All results below come from a machine-learned surrogate that estimates what the named method would give; none is a calculation or measurement. Some random noise has been added.

If ML-HSE06 is used for rutile GeO2 with a single Zr interstitial sitting right next to a single Cl atom replacing O, the resulting complex binding energy (sum of the two neutral formation energies minus that of the neutral pair) is about -0.6 eV.
Note on a single In atom replacing Al directly beside substitutional Pt on the Al site in θ-Al2O3: binding energy (separated minus paired, all defects neutral) with ML-HSE06 is 0.6 eV.
The ML-r2SCAN+rVV10 relaxed separation energy per unit area for a film of Ni(111) on KTaO3(110) (cubic perovskite structure) with B at a coverage of 2/3 ML at the interface (remark: this method failed a lab check: a work of adhesion's change between two substrates) is 1.5 J/m2.
With ML-r2SCAN+rVV10, the relaxed separation energy per unit area for a film of Rh(111) on monoclinic tungsten trioxide-type WO3(010) with C at an areal density of 9.0 nm^-2 at the interface (remark: this method failed a lab check: a work of adhesion's change between two substrates) is 0.79 J/m2.
For Ge substituting for Si at the Si(111) face beneath a layer of Hf5Si3 (Mn5Si3 type) (remark: an idealized interface), we find the ML-r2SCAN segregation energy (best interface site versus semiconductor bulk, negative values favour pile-up) to be 0.0 eV.
According to ML-HSE06, the pair binding energy (energy of the isolated neutral defects minus that of the neutral pair) for F substituting for Ge next to Ga substituting for Si in SiGe equals 1.5 eV.
The ML-HSE06 data give the pair binding energy (neutral charge states, negative if unbound) for an interstitial Au atom immediately neighbouring Cu at an interstitial site in SiGe (F-43m) as 0.6 eV.
The ML-HSE06 number for the capture energy (drop in energy on adding one neutral interstitial to the neutral cluster) of the defect in Ge (Fd-3m) made by adding the Zr interstitial to a single S2V defect is about 3.12 eV.
Within ML-r2SCAN+rVV10, the work of separation (relaxed, with the impurity staying on whichever surface gives the lower energy) for a layer of Sn(100) on a substrate of NbO(110) (niobium monoxide structure) with Zr at 0.44 monolayer coverage sandwiched between them (remark: this method has passed no lab check, and failed one on pairs that react) comes to 3.12 J/m2.
For bixbyite-type Sc2O3(110) covered first with an amount of H equivalent to 1/4 ML and then with Ag(001) (remark: not checked against measurements), ML-r2SCAN gives the work of adhesion (energy per area to part the interface into relaxed surfaces, leaving the impurity where the energy is lower) as about 0.70 J/m².
Method: ML-r2SCAN; property: minimum segregation energy (interface minus semiconductor interior, at the most favourable site); structure: S on the Si sublattice at an interface site in the Zr5Ge3/Si(111) stack (remark: an idealized interface); value: -2.2 eV.
Using ML-HSE06, we find that the binding energy (cost of moving the two defects far apart, all species neutral) for the first-neighbour pair formed by interstitial Pt and the H interstitial in quartz-type GeO2 is about 2.0 eV.
Turning to the vanadium interstitial held at a vacancy whose nearest neighbours include four As in Ge, the ML-HSE06 interstitial detachment energy (cost of moving the added interstitial far from the cluster, all species neutral) amounts to 2.65 eV.
Q: What is the ML-r2SCAN interfacial dopant segregation energy for a substitutional C atom at the interface of TiSi on Ge(111) (remark: an idealized interface)? A: -0.7 eV.
In the case of a single B interstitial next to a single Zr atom replacing B in BAs, the binding energy (cost of moving the two defects far apart, all species neutral) from ML-HSE06 is 2.7 eV.
As for a monovacancy with three P and one Te substituted in its first shell in Ge (remark: all defects neutral), the total binding energy with ML-HSE06 comes out at about 6.9 eV.
The ML-HSE06 result for the neutral-pair binding energy of a defect pair in rutile GeO2 with the H interstitial next to P occupying one O site is 2.04 eV.
In this work, the interface segregation energy (referenced to the dopant inside the semiconductor, negative if the best interface site attracts it) for Co at an interstitial site at an interface site in the YSi/Ge(001) stack (remark: an idealized interface) at the ML-r2SCAN level is -1.82 eV.
